Estimates for ideal, clean interfaces

{"formula": "Rb2TeCl6(111)/TlF(001) interface", "xc": "estimated r2SCAN+rVV10", "ideal work of separation [J m⁻²]": 0.25}
{"formula": "BaNb7O9(001)/Ir3Ge7(110) interface", "xc": "estimated r2SCAN+rVV10", "ideal work of separation [J m⁻²]": 1.1}
{"formula": "LaNi2(110)/Cs2PtC2(10-10) interface", "xc": "estimated r2SCAN+rVV10", "remark": "this method failed a lab check: work of separation", "ideal work of separation [J m⁻²]": 0.71}
{"formula": "Pm-3m TmMg(110) on P-3m1 TiS2(0001)", "xc": "estimated r2SCAN+rVV10", "remark": "this method failed a lab check: work of separation", "ideal work of separation [J m⁻²]": 2.58}
{"formula": "TiO2(100) [P4_2/mnm]/CoO(100) interface", "xc": "estimated r2SCAN+rVV10", "ideal work of separation [J m⁻²]": 1.19}
{"formula": "YGa2(11-20)/CuAl2(110) interface", "xc": "estimated r2SCAN+rVV10", "ideal work of separation [J m⁻²]": 2.3}
{"formula": "Ta2C(01-11)/CuGaSe2(101) interface", "xc": "estimated r2SCAN+rVV10", "remark": "this method failed a lab check: work of separation", "ideal work of separation [J m⁻²]": 1.85}
{"formula": "TiSi2(001) [Fddd]/ScSi(001) interface", "xc": "estimated r2SCAN+rVV10", "ideal work of separation [J m⁻²]": 2.39}
{"formula": "Fe(111)/Ti6O(10-10) interface", "xc": "estimated r2SCAN+rVV10", "ideal work of separation [J m⁻²]": 5.08}
{"formula": "B(10-11)/MgB4(100) interface", "xc": "estimated r2SCAN+rVV10", "ideal work of separation [J m⁻²]": 2.55}
{"formula": "SrNbO3(010)/CaSe(100) interface", "xc": "estimated r2SCAN+rVV10", "remark": "this method failed a lab check: work of separation", "ideal work of separation [J m⁻²]": 1.48}
{"formula": "RhTe(10-10)/LaOCl(001) interface", "xc": "estimated r2SCAN+rVV10", "remark": "this method failed a lab check: work of separation", "ideal work of separation [J m⁻²]": 0.21}
{"formula": "Cr(111)/BaAg5(10-10) interface", "xc": "estimated r2SCAN+rVV10", "ideal work of separation [J m⁻²]": 2.49}
{"formula": "tetragonal YSi2(101)/Rb2S3(010) interface", "xc": "estimated r2SCAN+rVV10", "remark": "this method failed a lab check: work of separation", "ideal work of separation [J m⁻²]": 1.76}
{"formula": "Cu2ZnGeTe4(001)/PbF4(001) interface", "xc": "estimated r2SCAN+rVV10", "ideal work of separation [J m⁻²]": 1.84}
{"formula": "La2TiO5(100)/ZnSe(110) interface", "xc": "estimated r2SCAN+rVV10", "ideal work of separation [J m⁻²]": 1.37}